ML-r2SCAN+U predicts that Ca3MgNb2Fe7O19 [Cmcm] has an effective mass of a hole (m*h) of 11 mₑ.
ML-HSE06+SOC gives the Ge0.875Sn0.125/Si0.53125Ge0.46875 heterojunction (substrate: Si0.34375Ge0.65625(001)) (remark: this method failed a lab check) a VBM of Ge0.875Sn0.125 relative to Si0.53125Ge0.46875 of 0.7 eV.
ML-evGW0 predicts that InGeSe3 [P-31m] has an estimated bandgap energy of 1.7 eV.
ML-r2SCAN predicts that La6Fe7Ni14Rh12 [I4/mmm] has a bulk modulus of 147 GPa.
ML-r2SCAN+rVV10 predicts that Cs2CeNa2Te4 [C2/m] has an effective mass of a hole (m*h) of 1.9 mₑ.
ML-r2SCAN+rVV10 gives bilayer TaFeTe3 (remark: this method failed a lab check) a work of adhesion of 0.33 J/m2.
ML-r2SCAN+rVV10 with HSE06 band edges predicts that Fd-3m HfMo2 (100) on Pmc2_1 ScAlN2 (010) [wurtzite (10-10)] (remark: this method failed a lab check) has a φBn of 1.7 eV.
ML-r2SCAN predicts that the (103) facet of HfPd5Sn2 [I4/mmm] has a work function of 4.4 eV.
ML-r2SCAN+rVV10 predicts that Pmc2_1 InGaN2 (010) [wurtzite (10-10)] on P4_12_12 SiO2 (001) (remark: this method failed a lab check) has an interfacial work of separation of 2.2 J/m2.
ML-r2SCAN gives amorphous Si16.8Ta14.9O62.8N5.5 (remark: a learned potential made the glass) an estimated Eg including tail states of 3.2 eV.
ML-r2SCAN gives Zr4IrCu3 [R-3m] a shear modulus of 37 GPa.
ML-HSE06+SOC predicts that the GaAs/Cd0.3125Mg0.6875S heterojunction (substrate: GaAs(001)) (remark: this method failed a lab check) has a VBM of GaAs relative to Cd0.3125Mg0.6875S of 2.1 eV.
ML-r2SCAN predicts that a neutral Rh vacancy in Rh2S [Pnma] (Rh-rich) has an E_form of 0.3 eV.
ML-r2SCAN+rVV10 predicts that monolayer Bi2Se3 in contact with TiTe2 has an unrelaxed work of adhesion of 0.3 J/m2.
ML-r2SCAN predicts that Zn2PdBr6 [C2/m] has a bulk modulus of 11 GPa.
ML-r2SCAN predicts that the (121) facet of HgScGaS4 [Pnma] has an ionization potential (IP) of 6.3 eV.
ML-r2SCAN+rVV10 predicts that TlAlSe3 [P2_1/c] (temperature: 300) has a direction-averaged phonon thermal conductivity of the isotopically pure crystal at 300 K from the Boltzmann transport equation with r2SCAN of 0.3 W m-1 K-1.
ML-HSE06 predicts that the (100) surface of Ca2Ge3O8 [C2/m] (from the bulk band edges) has an ionization potential (IP) of 4.2 eV.
ML-r2SCAN gives an amorphous SiO2/HfO2 stack with an oxide layer whose cations are 50% indium and 50% ytterbium (remark: a learned potential made the glass; this method failed a lab check; the HfO2 is largely crystalline) a change in threshold voltage of -0.17 V.
ML-r2SCAN+rVV10 predicts that UV2O7(SeO3) [P-1] has a me* of 12 mₑ.
ML-r2SCAN+rVV10 predicts that amorphous Ta90Al10 oxide (remark: a learned potential made the glass) has a formation energy of -3.0 eV/atom.
ML-r2SCAN predicts that the (010) facet of barium lanthanum indate [Pca2_1] has a surface formation energy of 0.8 J/m2.
ML-r2SCAN gives the (310) facet of body-centered cubic vanadium a work function of 3.8 eV.
ML-r2SCAN gives Pt3Co on an a-SiO2 substrate (remark: a learned potential made the glass) an unrelaxed W_sep of 0.5 J/m2.
ML-r2SCAN and r2SCAN+rVV10 predicts that Cu3Ge3Te3As7P18 [Pca2_1] has a static dielectric constant κ of 12.
ML-r2SCAN gives crystalline PtAlN2 on amorphous Al2O3 (remark: a learned potential made the glass) an unrelaxed W_sep of 2.0 J/m2.
ML-r2SCAN+D3 predicts that amorphous GaSiSbS (atomic ratio Ga:Si:Sb:S = 11:30:6:53) (remark: a learned potential made the glass) has a formation energy of -0.4 eV/atom.
ML-r2SCAN+rVV10 predicts that Os (0001) deposited on N-terminated Ti3AlN (001) (antiperovskite type) (remark: this method failed a lab check) has an interfacial work of separation of 4.2 J/m2.
ML-r2SCAN gives Ti3FeGa3As2 [P-62m] a bulk modulus of 124 GPa.
ML-r2SCAN gives AuGaSiO5 [P1] a bulk modulus of 62 GPa.
ML-HSE06 predicts that ordered MgSe0.75S0.25 [P6_3/mmc] has a high-frequency relative permittivity of 5.3.
ML-r2SCAN gives amorphous Al53Si28Sr19 oxide (remark: a learned potential made the glass) a formation energy of -3.1 eV/atom.